Estimated by a model fitted to DFT

| Compound | Method | Remark | W<sub>sep</sub> [J/m^2] |
|---|---|---|---|
| Pd<sub>2</sub>Si(10-10) [P-62m] grown on HfRu(110) [Pm-3m] | estimated r2SCAN+rVV10 | - | 3.99 |
| Mo<sub>3</sub>Si(100) [Pm-3n] grown on V<sub>3</sub>Si(110) [Pm-3n] | estimated r2SCAN+rVV10 | - | 5.4 |
| NbN(10-11) [P-6m2] grown on Rh(100) [Fm-3m] | estimated r2SCAN+rVV10 | - | 4.73 |
| CoSi<sub>2</sub>(110) [Fm-3m] grown on BiOBr(001) [P4/nmm] | estimated r2SCAN+rVV10 | this method failed a lab check: work of separation | 0.33 |
| Bi<sub>2</sub>GeTe<sub>4</sub>(0001) [R-3m] grown on CaAgAs(10-10) [P-62m] | estimated r2SCAN+rVV10 | - | 0.78 |
| SrNbO<sub>3</sub>(010) [Pnma] grown on LaMg<sub>2</sub>(100) [Fd-3m] | estimated r2SCAN+rVV10 | - | 1.88 |
| MoSi<sub>2</sub>(110) [I4/mmm] grown on Pr<sub>2</sub>O<sub>3</sub>(0001) [P-3m1] | estimated r2SCAN+rVV10 | this method failed a lab check: work of separation | 1.33 |
| Ta<sub>2</sub>Se<sub>3</sub>(10-1) [P2<sub>1</sub>/m] grown on NbRuSb(110) [F-43m] | estimated r2SCAN+rVV10 | this method failed a lab check: work of separation | 1.09 |
| Fd-3m Si(100) on P-4m2 HgCdTe2(100) [zincblende (110)] | estimated r2SCAN+rVV10 | - | 1.32 |
| Pm-3m ThTe(111) on Im-3m Mo(110) | estimated r2SCAN+rVV10 | - | 2.81 |
| RbCl(100) [Fm-3m] grown on La<sub>2</sub>SiO<sub>5</sub>(100) [P2<sub>1</sub>/c] | estimated r2SCAN+rVV10 | - | 0.57 |
| Pm-3m HoMg(100) on F-43m YNiBi(110) | estimated r2SCAN+rVV10 | this method failed a lab check: work of separation | 2.09 |
| Zn(0001) on a W<sub>2</sub>C(111) substrate | estimated r2SCAN+rVV10 | this method has passed no lab check, and failed one on pairs that react | 2.56 |
| Rh(111) on a Si-terminated RuSi(111) substrate | estimated r2SCAN+rVV10 | this method has passed no lab check, and failed one on pairs that react | 4.61 |
| Li<sub>2</sub>S(110) [Fm-3m] grown on ZrGeTe<sub>4</sub>(010) [Cmc2<sub>1</sub>] | estimated r2SCAN+rVV10 | - | 0.28 |
| TaS<sub>2</sub>(0001) [P6<sub>3</sub>/mmc] grown on Co<sub>2</sub>MnGa(110) [Fm-3m] | estimated r2SCAN+rVV10 | - | 1.7 |